# A fitted model's guesses for real and hypothetical materials (not first-principles results)

Calculations on CuP(100) (Cmc2₁, No. 36) with ML-RPBE yield an adsorption energy of HCOO by RPBE of -0.45 eV.
With ML-r2SCAN+rVV10 with HSE06 band edges, we obtain for the RuAl (110)–monolayer MoS₂ interface (remark: this method failed a lab check) an electron barrier of 0.79 eV.
With ML-r2SCAN, we obtain for Nb₃As₂S₂ (I422, No. 97) a phonon-limited resistivity at 300 K of 93 μΩ cm.
With ML-r2SCAN with HSE06 band edges, we obtain for Mn substituting for Sb in valentinite (diantimony trioxide) (remark: further charges may be stable) a transition level above valence band (0/-1) of 1.26 eV.
Calculations on K₂FeCoCl₂F₇ (C2/m, No. 12) with ML-r2SCAN+U yield a hole mass of 4.3 m_e.
Calculations on ZrIn2 (I41/amd) with ML-r2SCAN yield a plasma frequency of 3.37 eV.
Calculations on the β-(Al₀.₆₂₅Ga₀.₃₇₅)₂O₃/β-(Al₀.₃₇₅Ga₀.₆₂₅)₂O₃ interface grown on β-Al₀.₂₅Ga₁.₇₅O₃(001) with an ML model of a dielectric-dependent hybrid with spin–orbit coupling (remark: this method failed a lab check) yield an electron barrier from the first layer into the second of -0.49 eV.
Calculations on NiIF (C2/m) with ML-r2SCAN+U+rVV10 yield a mean electron mass of 3.8 m_e.
Calculations on RbMnP₂O₇(101̄) (P2₁/c, No. 14) (from the bulk band edges) with ML-r2SCAN+U yield an ionization energy of 6.85 eV.
Calculations on amorphous Fe69B24W7 with ML-r2SCAN (remark: a learned potential made the glass) yield a formation energy of 0.06 eV/atom.
With ML-r2SCAN, we obtain for Ca₄Ag₆SnO₁₀(0001) (P6₃/mmc, No. 194) a surface energy of 0.98 J/m2.
Calculations on a neutral vacant Li site in LiDySn (P6₃mc, No. 186) (under lithium-rich conditions) with ML-r2SCAN yield a defect formation energy of 1.16 eV.